Predictions of a model fitted to DFT:

ML-HSE06 gives Ba5Hf2N6 in P-1 an electronic permittivity of 5.6.

ML-HSE06 predicts that Cs3Rb3MgHg2F12 in C2 has an electronic permittivity of 2.3.

ML-HSE06 predicts that triclinic Fe2 Nb1 O13 P2 Sr3 in P1, No. 1 has an electronic permittivity of 3.4.

ML-r2SCAN gives NaNbO3 in Cc an electronic permittivity by r2SCAN of 4.6.

ML-r2SCAN predicts that monoclinic O2 Sb1 in C2/c, No. 15 has an electronic permittivity of 4.9.

ML-HSE06 gives monoclinic Ni2 O7 V2 in C2/m, No. 12 an electronic permittivity of 4.9.

ML-HSE06 gives monoclinic As1 O7 P1 Sn1 in C2/c, No. 15 an electronic permittivity of 2.8.

ML-HSE06 gives rhombohedral Ba2 Ca1 Mo1 O6 in R-3, No. 148 an electronic permittivity of 4.2.